A fitted model's guesses for known or invented materials (not simulated directly):

compound  functional  remark  static dielectric constant
amorphous Hf46Zr26W17Ta11 oxide  ML-r2SCAN  a learned potential made the glass  18.0